Neither calculated nor measured, every value below is a machine-learned model's estimate of what the named method would find. Some random noise has been added.

For reference, the surrogate HSE06 defect-defect binding energy for an extra Sc atom between lattice sites with a single Cl atom replacing As as its nearest neighbour in zinc-blende AlAs (remark: all defects neutral) is 0.28 eV.
System: C at an interstitial site immediately neighbouring an extra Cl atom between lattice sites in C (Fd-3m); functional: surrogate HSE06; pairing energy (isolated neutral defects minus neutral pair, positive if bound): 3.20 eV.
Based on surrogate HSE06, the neutral complex binding energy for a pair of adjacent defects in zinc-blende CdTe comprising a single Cl interstitial and P substituting for Te is estimated at 0.67 eV.
Entry for an interstitial Mo atom and one Sb atom in place of a host W atom side by side in bulk 2H-WS2: surrogate HSE06 binding energy (separated minus paired, all defects neutral) = 2.0 eV.
For a single Mn interstitial and interstitial Ti on neighbouring sites in La2O3 (P-3m1), the neutral-pair binding energy (positive when the pair is more stable than its separate neutral parts) expected from surrogate HSE06 is about 1.3 eV.
The short answer is that the surrogate HSE06 defect-defect binding energy for the Cr_Ti substitutional defect and the Ru_i defect on neighbouring sites in rutile TiO2 (remark: all defects neutral) is about 2.71 eV.
For the C interstitial captured by a single S vacancy in bulk 2H-WS2, surrogate HSE06 gives the binding energy (drop in energy from two distant neutral defects to one neutral pair) as 2.5 eV.
Checked the surrogate HSE06 pair dissociation energy (energy needed to split the neutral pair into isolated neutral defects) for a defect pair in polar orthorhombic HfO2 with interstitial Cu next to the Nb_i defect and got 0.16 eV.
What does surrogate HSE06 give for the binding energy (drop in energy from two distant neutral defects to one neutral pair) of the Sc-on-Zr substitution as a nearest neighbour of Bi occupying one O site in Hf0.5Zr0.5O2 in hafnia's polar orthorhombic form, with Hf and Zr in alternate (001) planes? about 1.9 eV.
